Machine-learning estimates, not calculations

Calculations on the germanium–nickel complex (Ge_C–Ni_i) in carbon in Fd-3m with estimated HSE06 yield a pair binding energy for (Ge_C–Ni_i)^× formed from Ge_C^× + Ni_i^× (positive if bound) of 0.24 eV.
With ML-estimated HSE06, we obtain for the barium–strontium complex (Ba_Zr–Sr_Zr) in monoclinic zirconium(IV) oxide a pair binding energy for (Ba_Zr–Sr_Zr)′′′′ formed from Ba_Zr′′ + Sr_Zr′′ (positive if bound) of -0.33 eV.
Calculations on the iron–nickel complex (Fe_In–Ni_i) in CuAu-I ordered In0.5Ga0.5As (modeled as an ordered alloy) with surrogate HSE06 yield a pair binding energy for (Fe_In–Ni_i)′ formed from Fe_In′ + Ni_i^× (positive if bound) of 0.33 eV.
With surrogate HSE06, we obtain for the zinc–copper complex (Zn_In–Cu_i) in bixbyite diindium trioxide in Ia-3 a pair binding energy for neutral pair from neutral constituents (positive if bound) of 2.77 eV.
With ML-HSE06, we obtain for the sulfur–potassium complex (S_P–K_i) in zinc-blende gallium monophosphide a pair binding energy for (S_P–K_i)^× formed from S_P^• + K_i^• + 2 e⁻ (positive if bound) of -0.05 eV.
With surrogate HSE06, we obtain for the beryllium–titanium complex (Be_B–Ti_B) in h-boron nitride in P63/mmc a pair binding energy for (Be_B–Ti_B)^× formed from Be_B′ + Ti_B^• (positive if bound) of 1.31 eV.
Calculations on Ga on Zn's site next to interstitial N in zinc-blende ZnS in F-43m with ML-predicted HSE06 yield a pair binding energy for (Ga_Zn–N_i)^• formed from Ga_Zn^• + N_i^× (positive if bound) of 0.29 eV.
With ML-estimated HSE06, we obtain for the nitrogen–zirconium complex (N_O–Zr_In) in indium gallium zinc oxide in P2/m (modeled as an ordered alloy) a pair binding energy for neutral pair from neutral constituents (positive if bound) of 1.4 eV.
With ML-HSE06, we obtain for Ag on Cd's site next to interstitial K in zinc-blende CdTe in F-43m a pair binding energy for (Ag_Cd–K_i)^× formed from Ag_Cd′ + K_i^• (positive if bound) of 0.45 eV.
Calculations on Zn on Mg's site next to interstitial Mn in MgO in Fm-3m with ML-predicted HSE06 yield a pair binding energy for (Zn_Mg–Mn_i)^× formed from Zn_Mg^× + Mn_i^× (positive if bound) of 0.56 eV.
Calculations on Ba on Al's site next to interstitial Li in wurtzite AlN in P63mc with surrogate HSE06 yield a pair binding energy for Fermi energy at mid-gap (positive if bound) of 0.98 eV.
Calculations on Li on Al's site next to Sr on La's site in rhombohedral LaAlO3 in R-3c with ML-estimated HSE06 yield a pair binding energy for (Li_Al–Sr_La)^• formed from Li_Al^•• + Sr_La′ (positive if bound) of 0.55 eV.
With estimated HSE06, we obtain for the gallium–beryllium complex (Ga_P–Be_i) in zinc-blende indium monophosphide in F-43m a pair binding energy for Fermi energy at mid-gap (positive if bound) of 1.37 eV.
With ML-HSE06, we obtain for the arsenic–vacancy complex (As_Hf–V_O) in ferroelectric orthorhombic hafnium(IV) oxide a pair binding energy for neutral pair from neutral constituents (positive if bound) of 2.24 eV.
With ML-HSE06, we obtain for the hafnium–tin complex (Hf_Al–Sn_Al) in α-aluminum(III) oxide a pair binding energy for (Hf_Al–Sn_Al)^•• formed from Hf_Al^• + Sn_Al^• (positive if bound) of -0.41 eV.
With ML-HSE06, we obtain for the carbon–iron complex (C_O–Fe_i) in hexagonal lanthanum sesquioxide a pair binding energy for (C_O–Fe_i)^× formed from C_O′ + Fe_i^• (positive if bound) of 1.26 eV.